Estimates for ideal, clean interfaces

## corundum-type Al$_{2}$O$_{3}$(11$\bar{2}$0) covered by CoAl(110)
ML-r2SCAN+rVV10 results
remark: this method failed a lab check: a work of adhesion's change between two substrates
work of separation: 1.77 J/m²

## film of K$_{2}$HgO$_{2}$(001) on CaO(100)
ML-r2SCAN+rVV10 results
work of separation: 0.32 J/m²

## film of RuAl(110) on AlWO$_{4}$(20$\bar{1}$)
ML-r2SCAN+rVV10 results
remark: this method failed a lab check: work of separation
work of separation: 1.22 J/m²

## film of Os(10$\bar{1}$0) on ZnSiN$_{2}$(010)
ML-r2SCAN+rVV10 results
remark: this method failed a lab check: work of separation
work of separation: 2.52 J/m²

## film of NbIr(110) on ZrSi(001)
ML-r2SCAN+rVV10 results
work of separation: 3.81 J/m²

## film of ScSi(001) on Y$_{2}$SiO$_{5}$(11$\bar{1}$)
ML-r2SCAN+rVV10 results
remark: this method failed a lab check: work of separation
work of separation: 1.41 J/m²

## film of V$_{3}$Ge(100) on Mg(0001)
ML-r2SCAN+rVV10 results
work of separation: 1.98 J/m²

## film of Nb$_{2}$C(100) on Ti$_{9}$Se$_{2}$(010)
ML-r2SCAN+rVV10 results
work of separation: 3.22 J/m²

## film of YB$_{6}$(110) on BaZnO$_{2}$(10$\bar{1}$2)
ML-r2SCAN+rVV10 results
remark: this method failed a lab check: work of separation
work of separation: 2.13 J/m²

## film of Cu$_{6}$Sn$_{5}$(100) on Sr$_{3}$SiO(100)
ML-r2SCAN+rVV10 results
remark: this method failed a lab check: work of separation
work of separation: 1.47 J/m²

## film of TaP(001) on NbGa$_{3}$(112)
ML-r2SCAN+rVV10 results
work of separation: 4.46 J/m²

## film of Na$_{2}$Se(110) on Si$_{3}$Ge(112) [diamond structure (110)]
ML-r2SCAN+rVV10 results
work of separation: 0.82 J/m²